Estimates, from a fitted model

ML-estimated T_m [K]
Hf<sub>5</sub>Al<sub>3</sub> = 1997
Gd<sub>2</sub>S<sub>13</sub>Sc<sub>6</sub>Sr = 1765
CaPdI<sub>6</sub> = 640
SbIO = 747
Ta0.73Mo0.27 = 2784
YbRh<sub>2</sub>I<sub>9</sub> = 765
NaLaSeO = 1609
Li2Mg3I8 = 720
Sm<sub>26</sub>Fe<sub>8</sub>In<sub>9</sub> = 1079
INSi = 1084
Cs<sub>4</sub>Ge<sub>23</sub> = 809
Ge<sub>4</sub>Rh<sub>7</sub>As<sub>6</sub> = 1361
BrPrTe (P4/nmm) = 1444
AlNaRb2Sb3Cl21 = 479
KTiSN (P2<sub>1</sub>/c) = 1356
ZrPd2 = 1815